Formula  Theory  Remark  Modulus of elasticity in tension [GPa]
melt-quenched amorphous W0.74Mo0.2Si0.06  ML-r2SCAN  a learned potential made the glass; the modulus is about 15% above a fully relaxed glass's  221
amorphous Co64B16W20  ML-r2SCAN  a learned potential made the glass; the modulus is about 15% above a fully relaxed glass's  200
glassy lanthanum zirconium niobium oxynitride (Zr/(La+Zr+Nb) = 0.33, Nb/(La+Zr+Nb) = 0.16, N/(N+O) = 0.22)  ML-r²SCAN+rVV10  a learned potential made the glass  96
melt-quenched amorphous Nb–In–Al–Si–O (16.6 at.% Nb, 6.5 at.% In, 4.9 at.% Al, 4.5 at.% Si and 67.5 at.% O)  ML-r²SCAN+rVV10  a learned potential made the glass  81